Estimates for ideal, clean interfaces

Ni₂B(112) (CuAl2 structure)/Ni(111) interface | ML-predicted r2SCAN+rVV10 (remark: this method has passed no lab check, and failed one on pairs that react) | separation work 4.2 J m-2
Mg(101̄0) [P6₃/mmc] on top of CaZn₂As₂(101̄1) [P3̄m1] | ML-predicted r2SCAN+rVV10 (remark: this method failed a lab check: work of separation) | ideal work of separation (W_sep) 0.8 J m-2
F-43m NiMnSb(100) on R-3m TlErS2(0001) | ML-predicted r2SCAN+rVV10 (remark: this method failed a lab check: work of separation) | ideal work of separation (W_sep) 0.9 J m-2
V(110) on PbO(001) (litharge structure) | ML-predicted r2SCAN+rVV10 (remark: this method failed a lab check: a work of adhesion's change between two substrates) | separation work 0.9 J m-2
LaPO₄(001) (monazite structure)/Re(0001) interface | ML-predicted r2SCAN+rVV10 (remark: this method failed a lab check: a work of adhesion's change between two substrates) | separation work 1 J m-2
PrCd(110) [Pm3̄m] on top of Ga(001) [Cmce] | ML-predicted r2SCAN+rVV10 | ideal work of separation (W_sep) 2 J m-2
Pt(100) [Fm3̄m] on top of TaGe₂(101̄0) [P6₂22] | ML-predicted r2SCAN+rVV10 | ideal work of separation (W_sep) 4.4 J m-2
Pm-3m Ti3InN(111) on P63/mmc Zn(0001) | ML-predicted r2SCAN+rVV10 | ideal work of separation (W_sep) 2.4 J m-2